# Estimates from a network trained on simulations for real and hypothetical materials

compound & functional & remark & density (d) [g/cm³] \\
\hline
amorphous Hf95Fe5 oxide & ML-r2SCAN+rVV10 & a learned potential made the glass & 9.40 \\
80.2TiO$_{2}$-19.8Ta$_{2}$O$_{5}$ glass (mol%) & ML-r2SCAN+rVV10 & a learned potential made the glass & 5.46 \\